These calculated values have been blurred a little, so none is exact

We ran approximate hybrid DFT (HSE06) on a F–C defect pair ($\mathrm{F_{i}}$–$\mathrm{C_{i}}$) in 4H-SiC (remark: the host may rearrange around C_i–F_i(+3)) and found that its association energy (energy cost of separating the pair) for Fermi level at the valence band maximum is 1.79 eV.